Estimated by a model fitted to DFT

| formula | functional | remark | work of separation [J/m²] |
|---|---|---|---|
| P63/mmc Co(0001) on Cmcm TiSi2(001) | estimated r2SCAN+rVV10 | - | 3.99 |
| zircon-type HfSiO4 (100)/Pb (001) interface | estimated r2SCAN+rVV10 | this method failed a lab check: a work of adhesion's change between two substrates | 0.42 |
| P63/mmc Co(0001) on I4/mmm HfH2(112) | estimated r2SCAN+rVV10 | - | 3.21 |
| film of tetragonal NbTe4 (111) on fcc Pt (110) | estimated r2SCAN+rVV10 | - | 2.74 |
| film of fluorite-type NiSi2 (111) on rhombohedral BiFeO3 (11-20) | estimated r2SCAN+rVV10 | this method failed a lab check: work of separation | 2.08 |
| Im-3m K(111) on Fm-3m Na2Te(111) | estimated r2SCAN+rVV10 | this method failed a lab check: work of separation | 0.27 |
| Pm-3m ThTe(110) on Pm-3m ErMg(111) | estimated r2SCAN+rVV10 | - | 1.77 |
| film of rock-salt InTe (100) on C49 ZrSi2 (021) | estimated r2SCAN+rVV10 | - | 0.86 |
| film of spinel MgSc2S4 (100) on tetragonal SrMoO4 (001) | estimated r2SCAN+rVV10 | - | 0.85 |
| CrB-type TaB (111)/Bi (0001) interface | estimated r2SCAN+rVV10 | this method has passed no lab check, and failed one on pairs that react | 1.19 |
| film of β′-TaRu (110) on fcc Au (111) | estimated r2SCAN+rVV10 | - | 3.46 |
| I4/mcm CuAl2(101) on Pnma Ru2Si(100) | estimated r2SCAN+rVV10 | - | 4.59 |
| film of hexagonal YB2 (10-11) on L12 HfIr3 (110) | estimated r2SCAN+rVV10 | - | 4.37 |
| P63/m Nb3S4(10-10) on R-3c LaCuO3(10-14) | estimated r2SCAN+rVV10 | - | 2.26 |
| film of cubic Ti2C (100) on hexagonal LaSeF (10-10) | estimated r2SCAN+rVV10 | this method failed a lab check: work of separation | 1.13 |
| film of cubic BaNbO3 (100) on hexagonal Be (10-10) | estimated r2SCAN+rVV10 | - | 2.11 |
| film of tetragonal TlAlF4 (001) on B1 KI (110) | estimated r2SCAN+rVV10 | - | 0.21 |
| film of orthorhombic Co2Si (101) on trigonal BaMg2P2 (0001) | estimated r2SCAN+rVV10 | this method failed a lab check: work of separation | 2.11 |
| film of cubic HoTl (110) on cubic ThN (100) | estimated r2SCAN+rVV10 | - | 1.85 |
| film of hexagonal BeO (0001)A on cubic NaCl (100) | estimated r2SCAN+rVV10 | - | 0.42 |
| P63/mmc Cd(10-10) on P63/mmc Sr(10-11) | estimated r2SCAN+rVV10 | - | 1.41 |
| film of hcp Os (10-10) on monoclinic NdSe2 (100) | estimated r2SCAN+rVV10 | this method failed a lab check: work of separation | 2.3 |
| film of monoclinic InNbO4 (010) on HfO2 (001) (Pbca) | estimated r2SCAN+rVV10 | - | 2.44 |
| Cmcm YGe3(010) on P-3m1 BaMg2Sb2(0001) | estimated r2SCAN+rVV10 | this method failed a lab check: work of separation | 1.33 |